Rough figures, taken from calculations and perturbed at random.

Using approximate r²SCAN+rVV10, we find that the unrelaxed W_sep for the Ag(110)/single-layer Bi₂Te₃ contact is about 0.4 J/m^2.
The short answer is that the approximate r2SCAN meta-GGA (1 0 0) in-plane migration barrier (upper bound) for diffusion of interstitial nickel in disilicon dinitride oxide (Cmc2₁, orthorhombic, orthorhombic, q = +1, unpaired electrons: 1) is about 2.7 eV.
Result for the Cr₃Ge/BP(110) contact (remark: this method failed its lab check), approximate r²SCAN with HSE06 band edges level, Schottky barrier height for holes: about 0.66 eV.
Checked the approximate HSE06 with spin–orbit coupling valence-band edge of In₀.₀₆₂₅Al₀.₉₃₇₅As₀.₆₈₇₅P₀.₃₁₂₅ above that of GaAs for the In₀.₀₆₂₅Al₀.₉₃₇₅As₀.₆₈₇₅P₀.₃₁₂₅–GaAs heterointerface, pseudomorphic on GaAs(001) and got about -0.5 eV.
The short answer is that the approximate HSE06 hybrid DFT complex binding energy for neutral defects (> 0 is attractive) for a gold–fluorine defect pair (Au_{Si}–Fᵢ) in silicon is about 1.05 eV.
For migration of the Mo_{Ir}–V_{Ir} pair in iridium, we find the approximate r2SCAN meta-GGA activation energy for diffusion to be about 4.4 eV.
For the GB segregation free energy of Ir with H in solid solution (550 K), approximate r2SCAN meta-GGA yields about -0.62 eV.
